Estimates for ideal, clean interfaces

When tetragonal Ni$_{2}$B(101) on top of cubic YSe(100) is calculated with estimated r2SCAN+rVV10, the work of separation per unit area is 2.54 J m-2.